Estimates from a network trained on simulations for materials that may not exist (not first-principles results)

crystal; symmetry; functional; result
Na2Se (111)/SnTe (100) heterojunction; -; ML-r2SCAN+rVV10 with HSE06 band edges; Ec(Na2Se) - Ec(SnTe) 1.06 eV
C3H3AgN2; Pbca, orthorhombic; ML-r2SCAN+SOC; CB spin splitting 0.0 meV
nickel manganese vanadium oxide (Ni2Mn2V2O9); P-3c1, trigonal; ML-r2SCAN+U; estimated min. direct gap 1.41 eV
cubic ZrO2 (111)/Te (10-10) heterojunction; -; ML-r2SCAN+rVV10 with HSE06 band edges; Ec(ZrO2) - Ec(Te) 1.65 eV
Ba2Pr9Y3Bi14O48; P1, triclinic; ML-DFT (r2SCAN); m*_DOS,h 3.9 m₀
magnesium orthostannate; Cmmm, orthorhombic; ML-r2SCAN+U; phonon contribution to the Helmholtz free energy (T = 298 K) 50 meV atom⁻¹
calcium beryllium oxide (Ca2BeO3); Imm2, orthorhombic; ML-hybrid DFT (HSE06); mean atomic volume 12.3 Å^3/atom
Ba2SrEr3Ta6B3O27; Ccce; ML-r2SCAN shifted to the HSE06 gap; νd 37.7
ZnHgSi2As4; I-4, tetragonal; ML-hybrid DFT (HSE06); estimated energy gap including spin-orbit interaction 1.25 eV
Zr2Si (101) deposited on TlBr (110); -; ML-r2SCAN+rVV10; minimum interfacial distance 2.66 Å
KSn2(PO4)3; R-3c, rhombohedral; ML-DFT (r2SCAN); T_Debye 532 K
dysprosium lead oxide (Dy5Pb2O12); Cm, monoclinic; ML-r2SCAN+U and HSE06; largest energy harvesting figure of merit e31,f²/ε 0.95 GPa